Provenance: each value below was estimated by a machine-learned model emulating the named method, and none was calculated or measured. Some random noise has been added.

Note that the estimated r2SCAN relaxed adhesion energy (work per area to split the interface, minimized over which surface keeps the impurity) for Nb-ended NbB2(0001) (aluminium diboride structure) coated with In(101), with 5.3e14 H atoms per square centimetre at the boundary (remark: not checked against measurements) is 1.62 J/m².
Result for the W(110)/IrO2(100) (rutile structure) junction incorporating Mg at 0.58 monolayer coverage (remark: not checked against measurements), estimated r2SCAN level, relaxed work of separation (impurity left on the energetically preferred surface): 2.7 J/m².
The estimated r2SCAN data give the separation energy per unit area (after relaxation, impurity kept on the side that minimizes the energy) for PtCoO2(01-12) (delafossite structure) covered first with Mg impurities at 1.2e15 cm⁻² and then with Pd(001) (remark: not checked against measurements) as 2.6 J/m².
The estimated r2SCAN result for the relaxed work of separation (impurity left on the energetically preferred surface) of Al-ended aluminium diboride-type AlB2(0001) covered first with 8.6 atoms/nm² of Mn and then with Al(001) (remark: not checked against measurements) is about 3.1 J/m².
For the relaxed work of separation (cost per unit area of detaching the film, with the impurity on the more favourable face) for a layer of Au(001) on a substrate of CuAl2-type W2B(101) with 1.0e15 atoms/cm² of H sandwiched between them (remark: this method has passed no lab check, and failed one on pairs that react), the estimated r2SCAN+rVV10 value is about 1.8 J/m2.
Applied to the interface between Na(110) and SnO(001) (litharge structure) containing 10.4 Cl atoms per square nanometre (remark: not checked against measurements), estimated r2SCAN gives the relaxed separation energy per unit area as 0.5 J/m2.
When an interface holding 4.0 atoms/nm² of Ti between Ca(111) and aluminium diboride-type ScB2(10-11) (remark: not checked against measurements) is treated with estimated r2SCAN, the relaxed separation work (lower of the values for leaving the impurity on the film or on the substrate) is 1.7 J/m².
At the estimated r2SCAN+rVV10 level, the impurity-modified work of separation for La(111) on B-ended Ta2B(001) (CuAl2 structure) with Cl at 5.2 atoms per nm² trapped beneath the film (remark: this method has passed no lab check, and failed one on pairs that react) is 1.9 J/m².
In estimated r2SCAN+rVV10, the impurity-modified work of separation associated with the Rh(111)/LiGaO2(010) (β-NaFeO2 structure) boundary decorated with Cl at a coverage of 1/2 ML (remark: this method failed a lab check: a work of adhesion's change between two substrates) is about 0.51 J/m2.
In this work, the relaxed separation energy per unit area for Ga(010) deposited over P at 1.71 monolayer coverage on orthorhombic perovskite-type CaTiO3(001) (remark: this method failed a lab check: a work of adhesion's change between two substrates) at the estimated r2SCAN+rVV10 level is 0.5 J/m².
